compound  space group  method  net magnetic moment [μB per atom]
barium potassium fluoride (BaK3F12)  R-3c  ML-DFT-r2SCAN  0.07
LuHfScO5  P63cm  ML-r2SCANh  0.00
intermetallic TaMn3Al8Ni4  I4_1/amd  ML-DFT-r2SCAN  0.00
CoAl7O12  R-3  ML-DFT-r2SCAN  0.00
rubidium calcium neptunium oxide (Rb2Ca2NpO6)  C2/m  ML-r2SCAN+U  0.08
Hf2Nb5B8Ru  Amm2  ML-DFT-r2SCAN  0.00
C15H10KNO5  P21  ML-r2SCAN+rVV10  0.00
copper magnesium molybdenum oxide (Cu3MgMo2O6)  P-6m2  ML-DFT-r2SCAN  0.00
Sn15CO32  Fmmm  ML-r2SCANh  0.00
Hf2ZnSiIr12  P2  ML-DFT-r2SCAN  0.00
BTe  P6_3mc  ML-r2SCAN+rVV10  0.00
Ce5Si3P  P6_3/mcm  ML-DFT-PBEsol  0.40
Ce4Si3S12  R3c  ML-r2SCANh  0.14
lithium aluminum vanadium oxide (LiAl4VO8)  R3m  ML-r2SCAN+U  0.00
indium germanide (In3Ge2)  P4/mbm  ML-DFT-r2SCAN  0.00
SrTeNpSe3  P2_1/m  ML-r2SCAN+rVV10  0.00